Estimated by a model fitted to DFT

Task: estimate the ML-estimated HSE06 hybrid DFT result for P on O's site next to Zr on Hf's site in monoclinic HfO2 (space group P21/c).
Answer: pair binding energy for (P_{O}-Zr_{Hf})^{5+} formed from P_{O}^{5+} + Zr_{Hf}^{0} (> 0 is attractive) 0.07 eV

Q: What does ML-HSE06 hybrid DFT give for the Ca_{Al}–W_{Al} pair in alpha-aluminium oxide (space group R-3c)?
A: The pair binding energy for (Ca_{Al}-W_{Al})^{2+} formed from Ca_{Al}^{1-} + W_{Al}^{3+} (> 0 is attractive) is 1.5 eV.

Task: estimate the ML-estimated HSE06 hybrid DFT result for Pt on Si's site next to interstitial Si in diamond cubic Si (space group Fd-3m).
Answer: pair binding energy for neutral defects (> 0 is attractive) 2.51 eV